Surrogate-model predictions

Task: estimate the ML-predicted r²SCAN result for diffusion of interstitial phosphorus in 3C-SiC (-1 charge state).
Answer: migration barrier 1.7 eV

Task: estimate the surrogate HSE06 result for the Li_{Hf}-Li_{Hf} complex in m-HfO2.
Answer: association energy for (Li_{Hf}-Li_{Hf})⁴⁻ from Li_{Hf}³⁻ + Li_{Hf}⁻ (positive if bound) 0.36 eV

Task: estimate the surrogate HSE06 result for the Li_{Al}-V_{O} complex in sapphire (Al2O3).
Answer: association energy for (Li_{Al}-V_{O})²⁻ from Li_{Al}²⁻ + V_{O}⁰ (positive if bound) 0.24 eV